Rough figures, taken from calculations and perturbed at random

α-Al2O3, La on Al's site next to Mg on Al's site by approximate HSE06 → binding energy (Fermi level at the valence band's top) 0.49 eV
m-HfO2, Y at a site normally held by Hf next to the In_Hf substitutional defect by approximate HSE06 (remark: the host may rearrange around In_Hf–Y_Hf(0)) → defect-pair binding energy for In_Hf(0) + Y_Hf(0) → In_Hf–Y_Hf(0) 1.03 eV